A fitted model's guesses for known or invented materials (not first-principles results):

MnTlBi2 (#123) by ML-HSE06 -> estimated band-gap energy 0.00 eV
ZrSi2O6 (#8) by ML-r2SCAN -> static dielectric constant 6.22
1L-MoTe2/Hf0.9Al0.1O1.95 interface by ML-r2SCAN with hybrid band edges (remark: a learned potential made the glass; this method failed a lab check) -> conduction-edge offset (barrier for electrons) 1.77 eV
AlAs0.375P0.625/GaAs on AlP(001) by ML-HSE06 + SOC (remark: this method failed a lab check) -> conduction band lineup (GaAs measured from AlAs0.375P0.625) 0.48 eV
Ba12Mn6F23 (#2) by ML-r2SCAN+U -> electron band mass 1.19 mₑ
La2Ni4AlP3 (P4mm) by ML-r2SCAN -> estimated band-gap energy 0.00 eV
amorphous 34.2P2O5-37.6ZrO2-28.2TiO2 (mol%) by ML-r2SCAN with HSE06's shift (remark: a learned potential made the glass; this method failed a lab check) -> estimated Tauc gap 4.39 eV
boron aluminum oxynitride glass (Al/(B+Al) = 0.38, N/(N+O) = 0.3) by ML-r2SCAN with HSE06's shift (remark: a learned potential made the glass; this method failed a lab check) -> estimated Tauc gap 5.34 eV